Formula	Space group	System	Functional	Remark	Result
ErAl18Zn3Ir15	Immm	(001) surface	ML-r2SCAN	-	surface energy 1.61 J/m2
β-Ga<sub>2</sub>O<sub>3</sub> (001) covered by YZn<sub>12</sub>	-	-	ML-r2SCAN	-	interface energy 0.04 J/m²
BeCdSi<sub>2</sub>P<sub>4</sub>	I-4	aluminum incorporated on the beryllium sublattice (AlBe)	ML-r2SCAN with HSE06 band edges	further charges may be stable	transition level above valence band (+1/0) 2.02 eV
Bi<sub>4</sub>CrWO<sub>12</sub>	C2	-	ML-r2SCAN+U	-	bulk modulus 61 GPa
single-layer α-In<sub>2</sub>Se<sub>3</sub> (tetrahedral In down) supported on Ir (110)	-	-	ML-r2SCAN+rVV10	-	unrelaxed work of separation 2.73 J/m²
SbPSe<sub>4</sub>	C2/c	-	ML-r2SCAN+rVV10	-	hole mass 0.93 m_e
(1 0 1)-oriented ScCoAs<sub>2</sub> surface	P4/nmm	-	ML-r2SCAN	-	surface energy 1.04 J/m2
CuWO4	P-1	(001) surface	ML-r2SCAN+U	-	ionization energy 7.68 eV
AgRbCdO<sub>2</sub>	P3m1	-	ML-HSE06	-	predicted band gap 1.78 eV
alpha-lithium aluminum hexahydride	-	-	ML-r2SCAN	without LO-TO splitting	highest zone-center phonon frequency 1660 cm-1
LuMg2O2(NdO3)	Pbam	(201) surface	ML-r2SCAN+rVV10	-	surface energy 1.59 J/m2
single-layer PtS<sub>2</sub> supported on ZrSiTe	-	-	ML-r2SCAN+rVV10 with HSE06 band edges	this method failed a lab check	electron barrier 0.83 eV